Calculated results with some random noise added

corundum aluminium oxide (R-3c, #167), F–vacancy pair moving on the O sublattice, triply positive by approximate r2SCAN (remark: The guest and the vacancy have formal charges of one sign, so they may repel, and be kept together only by the definition) -> migration barrier in all three dimensions 1.67 eV
3C-carborundum (F-43m, #216), Br hopping between interstitial positions, singly positive by approximate HSE06 (remark: r2SCAN's barrier changed by -0.31 eV from the smaller supercell to the larger, so it may not be converged in the cell's size; In r2SCAN a form with the displaced host atom further from the guest, or the host further rearranged, lies up to 0.4 eV below the lowest compact form) -> migration barrier in all three dimensions 1.62 eV
o-hafnium dioxide (Pca21, #29), C_O–C_O center by approximate HSE06 (remark: a level of C_O–C_O may be missing) -> association energy ((C_O-C_O)^{+} from C_O^{0} + C_O^{+}, energy released on pairing) 5.72 eV
m-zirconium oxide, Ta_Zr–Y_Zr center by approximate HSE06 -> association energy ((Ta_Zr-Y_Zr)^{+} from Ta_Zr^{+} + Y_Zr^{0}, energy released on pairing) 0.32 eV
wurtzite aluminium nitride (P63mc, #186), Ca_Al–S_N center by approximate HSE06 -> (2+/+) charge transition level above the VBM 0.35 eV
ordered Hf0.5Zr0.5O2 (Pc, #7), Ga_Hf–Ti_Hf center, an ordered alloy by approximate HSE06 -> association energy ((Ga_Hf-Ti_Hf)^{-} from Ga_Hf^{-} + Ti_Hf^{0}, energy released on pairing) 0.26 eV